Predictions of a model fitted to DFT for real and hypothetical materials (not simulated directly)

At the ML-DFT-r2SCAN level, La3Th4In2Ga3Fe6 in P4bm shows a bulk modulus B_0 of 65 GPa.
At the ML-DFT-r2SCAN level, Mg₂Al₂Ag₅Pt₄ in #62 shows a bulk modulus B_0 of 128 GPa.
According to ML-DFT-r2SCAN, SrCaMg₂Ge₂ in #44 has a bulk modulus B_0 of 44.5 GPa.
According to ML-DFT-r2SCAN, LuFeGe₂ in #2 has a bulk modulus B_0 of 94 GPa.
At the ML-DFT-r2SCAN level, Y₃ScO₄Br₄ in #38 shows a bulk modulus B_0 of 35.2 GPa.
According to ML-DFT-r2SCAN, Li₅Sc₅Ge₂Se₁₀ in #12 has a bulk modulus B_0 of 52 GPa.
According to ML-DFT-r2SCAN, SrTiZnGa₂O₇ in #4 has a bulk modulus B_0 of 87 GPa.
At the ML-DFT-r2SCAN level, IrPt₂Cu in #166 shows a bulk modulus B_0 of 266 GPa.